Output of a DFT surrogate for real and hypothetical materials (not simulated directly):

1. HfHgBi (C2/m, No. 12): ML-r2SCAN+rVV10 (remark: without LO-TO splitting) highest zone-center phonon 168 cm⁻¹